crystal, space group, system, theory, specific-heat-weighted anharmonic phonon linewidth in percent of frequency
MgAl2Se4, Pm, at 300 K, ML-r²SCAN+rVV10, 1.01
olivine-type lithium cobalt arsenate, -, T = 300 K, ML-r²SCAN+U, 4.93
Sr3W2O9, R-3c, at 300 K, ML-DFT-r2SCAN, 5.21
Cu3Ru2O7, Cmc21, at 300 K, ML-DFT-r2SCAN, 1.96
CuTaSbO6, #163, T = 300 K, ML-DFT-r2SCAN, 2.60
Al2CuAg15Te11, #19, T = 300 K, ML-DFT-r2SCAN, 7.90
FrCu2SbSe2S2, #2, T = 300 K, ML-DFT-r2SCAN, 5.07
CuBiS2, #6, T = 300 K, ML-r²SCAN+rVV10, 4.74
Fe3WS8, #3, T = 300 K, ML-r²SCAN+U, 0.50
chalcopyrite silver gallium ditelluride, -, T = 300 K, ML-r²SCAN+rVV10, 3.37
BaZnGeS4, #40, T = 300 K, ML-r²SCAN+rVV10, 1.97
La2Ti2O5Se2, C2/m, at 300 K, ML-DFT-r2SCAN, 3.71
LiZn(SO4)(OH), #14, T = 300 K, ML-r²SCAN+U, 5.28
ordered Ba2Si0.25Ge0.75O4, #12, T = 300 K, ML-DFT-r2SCAN, 5.09
ZnGa4Sb4Se, R3m, at 300 K, ML-r²SCAN+rVV10, 0.84
bilayer ruthenate Ca3Ru2O7, -, T = 300 K, ML-DFT-r2SCAN, 2.10
sodium triniobate (NaNb3O8), #14, T = 300 K, ML-DFT-r2SCAN, 2.65
LuMnO3, P-421m, at 300 K, ML-r²SCAN+U, 3.12
PbCo6F14, R-3, at 300 K, ML-r²SCAN+U, 4.36
RbTlSe3, #14, T = 300 K, ML-r²SCAN+rVV10, 6.47
RbCuPu2S4, #63, T = 300 K, ML-DFT-r2SCAN, 2.17
Ba3Nb6Ti4O26, #189, T = 300 K, ML-DFT-r2SCAN, 4.28
KScB4O8, #102, T = 300 K, ML-DFT-r2SCAN, 2.97
Cs2AgNpI6, P1, at 300 K, ML-r²SCAN+U, 7.90